Surrogate-model predictions for materials that may not exist (not simulated directly)

Crystal & Symmetry & Method & Static dielectric constant κ \\
\hline
Li2Zr3O7 & P-3 & ML-r2SCAN & 18.5 \\